Task: estimate the ML-HSE06+SOC result for the junction between AlAs1−xPx (x = 0.625) and AlAs1−xSbx (x = 0.6875) on a (110) GaAs substrate.
Answer: estimated band gap of AlAs0.375P0.625 2.0 eV